non-crystalline Hf–Y–O–N (19.5 at.% Hf, 19.5 at.% Y, 47 at.% O and 14 at.% N)
functional: ML-r²SCAN
remark: a learned potential made the glass
zero-frequency dielectric constant: 20.8

Ga<sub>2</sub>Fe<sub>4</sub>Co<sub>5</sub>Ni<sub>2</sub>Rh (#107)
functional: ML-r²SCAN
bare plasma frequency ω<sub>pl</sub>: 5.26 eV

La(111) on ZnO(11−20) (wurtzite structure)
functional: ML-r²SCAN+rVV10 with HSE06 band edges
n-type barrier height: -0.25 eV

amorphous Si68B20H12 at 2.249 g/cm³
functional: ML-r²SCAN+rVV10
remark: a learned potential made the glass
formation energy: 0.27 eV per atom